Estimates, from a fitted model

For each compound: ML-estimated atomic volume [Å³]; ML-estimated enthalpy of formation ΔH_f [eV per atom]; ML-estimated thermal conductivity [W/(m K)]
Zn₀.₀₈Cu₀.₉₂SO₃, 12.70, -1.2, 1.7
Na₃LiHfB₃F₁₇, 12.67, -3.3, 1.7
Sr₂VO(PO₄)₂, 13.25, -3.0, 1.9
Na₂SrV₂H₁₆S₆O₈, 12.40, -1.1, 1.1
Ag₄H₆Re₆I₅NO₂, 19.47, -0.32, 1.1
Sr₃InNb₂O₉, 13.26, -3.0, 2.2
BaSmFe₂O₅, 13.18, -2.6, 3.1
NaYMo₂O₈, 13.12, -2.5, 3.0
HoSBr, 28.5, -2.3, 2.4
Dy₂Ti₂S₂O₅, 14.83, -3.2, 2.9
MgH₄(BrO)₂, 14.37, -1.4, 1.6
Fe₂Te₂H₆WO₁₃, 11.36, -1.4, 1.5
RbNdZnTe3, 35.2, -1.2, 0.9
Na₃CO₃F, 12.07, -2.2, 2.1
Nd₂Be₂Tl₄SnO₉, 15.72, -2.2, 1.0
Hg₂S₆Os, 21.8, -0.22, 2.6
Ba₀.₇₅Sr₂.₂₅GaAs₃, 29.2, -1.1, 0.9
LiH₅CSeNO₄ (C2/c, monoclinic), 10.16, -1.0, 0.9
Be₃Cu₄Ge₃SeO₁₂, 11.88, -1.8, 3.1
Mg3SiI2, 28.2, -0.8, 1.5
KBe₀.₄Cd₁.₆BO₃F₂, 14.04, -2.4, 1.8
Sr₂Bi₂O₂Te₃, 27.6, -1.4, 1.0
CsLa₆CI₁₂ (R3̄, rhombohedral), 41.0, -1.6, 0.46
SrLuFeMgO₅, 12.27, -3.0, 3.9
Bi₆C₈H₄Re, 17.86, 0.36, 4.4
Cs₂NdF₂Te₇ (P2₁/c, monoclinic), 34.9, -1.3, 0.51
SrPd(IO₃)₄, 15.88, -0.76, 1.3
RbPrF₄, 16.63, -4.0, 2.2
RbDySnSe4, 31.2, -1.3, 0.8
Se₆Cl₂O₁₁, 16.62, -0.8, 2.1
La2CuV2Mo2O14, 13.68, -2.5, 1.9
Te₃Nd₂S₂, 27.3, -1.5, 11